Machine-learning estimates for possibly hypothetical materials (not simulated directly):

ML-r2SCAN+rVV10 run on tetragonal CoGa3(111) on a cubic ErNiSb(110) substrate (remark: this method failed a lab check) finished: work of separation W_sep = 2.20 J m⁻²
ML-r2SCAN+rVV10 run on Pnma Ni2Ge(001) on P42/mnm TaO2(100) (remark: this method failed a lab check) finished: work of separation W_sep = 1.59 J m⁻²
ML-r2SCAN+rVV10 run on cubic HfRu(100) on a tetragonal Ba4Sb2O(001) substrate (remark: this method failed a lab check) finished: work of separation W_sep = 1.61 J m⁻²
ML-r2SCAN+rVV10 run on rhombohedral RbIO3(11-20) on a tetragonal CuInS2(110) substrate (remark: this method failed a lab check) finished: work of separation W_sep = 0.52 J m⁻²